ML-DFT (r2SCAN) gives ScZr2N [R3m] a states at Fermi level of 0.62 per eV per atom.